Ru(0001) on NaF(001) (rock salt structure) by ML-r2SCAN+rVV10 with HSE06 band edges -> barrier height ΦBn 4.35 eV
Au(111) on YTaO4(010) (M′-fergusonite structure) by ML-r2SCAN+rVV10 with HSE06 band edges -> barrier height ΦBn 1.93 eV
interface between Pd(111) and GaN(10−10) by ML-r2SCAN+rVV10 with HSE06 band edges -> barrier height ΦBn 1.77 eV
interface between Y(0001) and TiO2-terminated SrTiO₃(001) by ML-r2SCAN+rVV10 with HSE06 band edges -> barrier height ΦBn -0.06 eV
interface between TiAl(101) and CaWO₄(001) by ML-r2SCAN+rVV10 with HSE06 band edges -> barrier height ΦBn 0.98 eV
interface between CoAl(110) and NaTaO₃(010) by ML-r2SCAN+rVV10 with HSE06 band edges -> barrier height ΦBn 0.42 eV
interface between Na(110) and MgTiO₃(10−14) by ML-r2SCAN+rVV10 with HSE06 band edges -> barrier height ΦBn 0.51 eV
interface between Ag(001) and MgWO₄(−111) by ML-r2SCAN+rVV10 with HSE06 band edges -> barrier height ΦBn 0.54 eV